Machine-learning estimates, not calculations

With ML-predicted HSE06, we obtain for a single Cl interstitial paired with N at an interstitial site at nearest-neighbour distance in 3C-SiC (space group F-43m) a charge-conserving binding energy for Cl_i(+1) + N_i(+1) → Cl_i–N_i(+2) of 0.93 eV.
With ML-predicted HSE06, we obtain for Zn occupying one Zr site in the first coordination shell of Hf substituting for Zr in monoclinic ZrO2 a binding energy (positive if they attract) (Hf_Zr(0) + Zn_Zr(-1) → Hf_Zr–Zn_Zr(-1)) of 0.05 eV.
With ML-estimated HSE06, we obtain for a complex of substitutional Mn on the Ga site and the O_i defect at nearest-neighbour separation in wurtzite GaN (space group P63mc) an association energy for Mn_Ga(+2) + O_i(0) → Mn_Ga–O_i(+2) of 0.67 eV.
Calculations on one Sn atom in place of a host Mg atom next to interstitial Li in rock-salt MgO with estimated HSE06 yield a binding energy for E_F pinned at the valence band's top of -0.85 eV.